Estimates, from a fitted model

# ML-estimated enthalpy of formation ΔH_f [eV/atom]; ML-estimated Debye characteristic temperature [K]; ML-estimated melting temperature [kelvin]; ML-estimated mean atomic volume [Å³]; ML-estimated thermal conductivity k [W/(m K)]
Fe0.99Y0.01Mn1.9O4 [Fd-3m] is -1.93, 490, 1709, 10.86, 5.1
CsSi10 is -0.06, 470, 1279, 20.2, 15.5
Ni2YPb is -0.41, 240, 1424, 17.63, 13.4
Lu2C3O9 is -2.45, 360, 1313, 12.63, 3.84
Ba2ZnCl6 is -2.48, 210, 988, 27.1, 0.77
K2RuF6 is -2.57, 270, 881, 14.97, 1.60
Cs2KLaCl6 is -2.47, 160, 1076, 37.0, 0.72
ZrSb4O12 is -1.93, 510, 1639, 12.02, 7.4
Au5Ni3 is 0.03, 230, 1302, 14.62, 79
MgN2 is -0.31, 570, 1180, 11.36, 13.6
AgLiAs is -0.35, 260, 987, 17.85, 7.2
CeSc is -0.09, 180, 1141, 29.2, 10.6
BaGd2S4 is -2.40, 260, 1956, 25.5, 1.36
Ce2PrP3 is -1.70, 300, 2169, 25.6, 2.00
GdS13 [Fm-3c] is -0.38, 200, 560, 25.7, 1.49
N10O29 is -0.03, 230, 243, 13.27, 3.51
RhSF is -1.14, 310, 1226, 14.85, 9.4
SrC4N6 is -0.11, 320, 758, 13.84, 3.69
Nd0.4Eu0.6CoO2.985 is -2.50, 450, 1876, 10.79, 4.33
NbFe(SrS3)2 is -1.51, 290, 1448, 21.9, 1.02
Pd2S is -0.27, 240, 1247, 15.41, 2.60
DyV is 0.08, 200, 1451, 22.0, 10.7
Ti2MnCo [Pm-3m] is -0.31, 510, 1694, 13.36, 45.7
GeAu is -0.01, 180, 680, 18.70, 37.7